{"compound": "VSi2 (012) surface", "space_group": "F222, no. 22", "method": "ML-r2SCAN meta-GGA", "work function [eV]": 4.43}